Estimates from a network trained on simulations for materials that may not exist (not simulated directly):

compound  symmetry  case  theory  remark  result
yttrium oxyfluoride (YOF)  P21/c, monoclinic  point defect Mg_Y  ML-r2SCAN with HSE06 band edges  further charges may be stable  charge-state transition level (0/−) referenced to the VBM 1.3 eV
Sr3Ca3TeWO12  P-1, triclinic  -  ML-r²SCAN  -  low-frequency dielectric constant 19
amorphous Ge34Sb19Se47  -  -  an ML model of a learned potential  -  mass density (ρ) 4.9 g cm⁻³
monolayer phosphorene on TaN(100)  -  -  ML-r2SCAN+rVV10 with HSE06 band edges  this method failed a lab check  n-SBH 0.4 eV
Ga8TcIr7  F-43m  Ga migration by the interstitial mechanism, charge: 3, path: the easiest  ML-r2SCAN on a learned potential's paths  -  barrier height for migration 0.8 eV
amorphous In2O3–Al2O3–SnO2 (41 mol% In2O3, 23 mol% Al2O3, 36.1 mol% SnO2)  -  -  ML-r2SCAN+rVV10  a learned potential made the glass  mass density (ρ) 6.0 g cm⁻³
Zr4CuO2 (zirconium copper oxide)  P63/mmc, hexagonal  -  ML-r²SCAN  -  bulk modulus 160 GPa
Ra3Er2Cu2PtO10  C2/m, monoclinic  for T = 300 K  ML-r²SCAN  -  phonon thermal conductivity of the isotopically pure crystal 4 W m-1 K-1
InGaMoO6 (indium gallium molybdenum oxide)  P321, trigonal  neutral point defect V_Ga, Ga-rich regime  ML-r²SCAN  -  ΔEf 8.8 eV
RbOs(BO3)2  R-3, rhombohedral  -  ML-HSE06  -  estimated E_gap 2.5 eV
intermetallic ScPtBi  F-43m, cubic  (100)-oriented surface, from the bulk band edges  ML-r²SCAN  -  ionization potential (IP) 3.8 eV
CrIr(VO4)2  C2/m, monoclinic  -  ML-r²SCAN  -  electron effective mass m* 2.2 mₑ